ML-r²SCAN predicts that Bi12O16(SbO4) (I23) has a bulk modulus of 57 GPa. ML-r²SCAN predicts that Ga4Al12Bi15Te (I-43m) has a bulk modulus of 44 GPa. ML-r²SCAN predicts that RuPdSi2 (P21) has a bulk modulus of 204 GPa. ML-r²SCAN predicts that La6Zr6Sc4O27 (R-3) has a bulk modulus of 173 GPa. ML-r²SCAN+rVV10 predicts that SrGa2Bi5 (I4/mmm) has a bulk modulus of 47 GPa. ML-r²SCAN predicts that CsZnAsTe3 (P2_1/m) has a bulk modulus of 19 GPa. ML-r²SCAN predicts that ScCo3As7H14Pd42 (R-3m) has a bulk modulus of 163 GPa. ML-r²SCAN predicts that Pa4CoGa (P4/nbm) has a bulk modulus of 114 GPa. ML-r²SCAN+rVV10 predicts that Li2ScSi2 (I4/mmm) has a bulk modulus of 62 GPa. ML-r²SCAN+U+rVV10 gives CuCaTeSe3O10 (P-1) a bulk modulus of 38 GPa. ML-r²SCAN+rVV10 gives Sr3ZnS4 (Pm-3m) a bulk modulus of 58 GPa. ML-r²SCAN+rVV10 gives Ca4Au2Bi5 (P2/m) a bulk modulus of 48 GPa. ML-r²SCAN+rVV10 predicts that MnCrSe4 (C2/m) has a bulk modulus of 43 GPa. ML-r²SCAN+rVV10 predicts that Sn10MnTe7 (P3m1) has a bulk modulus of 36 GPa. ML-r²SCAN gives LaCo2CP (Cmcm) a bulk modulus of 153 GPa. ML-r²SCAN gives Lu2Hf3Ta3Os6 (P2/m) a bulk modulus of 213 GPa. ML-r²SCAN gives CeAcSbO2 (I4mm) a bulk modulus of 72 GPa. ML-r²SCAN gives Y3Pt2Ge2 (Immm) a bulk modulus of 103 GPa. ML-r²SCAN predicts that Sr9Y2AlGa14Au12 (Amm2) has a bulk modulus of 65 GPa. ML-r²SCAN+rVV10 predicts that Ag2SnGeCl3Br3 (R3) has a bulk modulus of 16 GPa. ML-r²SCAN+rVV10 predicts that BaCe2AsN5 (C2) has a bulk modulus of 125 GPa. ML-r²SCAN gives Bi2Sr6Ni (Fm-3m) a bulk modulus of 25 GPa. ML-r²SCAN predicts that YSm4Au2 (P4_2/mnm) has a bulk modulus of 56 GPa. ML-r²SCAN predicts that SrPt7Sb2N2 (P1) has a bulk modulus of 145 GPa.